Surrogate-model predictions

* hexagonal titanium(0001) grown on orthorhombic SrCaGe(100): ML-predicted r2SCAN+rVV10 (remark: this method failed a lab check: work of separation) work of separation 1.46 J/m²
* cubic LiGa(100) grown on cubic sodium chloride (100): ML-predicted r2SCAN+rVV10 (remark: this method failed a lab check: work of separation) work of separation 0.3 J/m²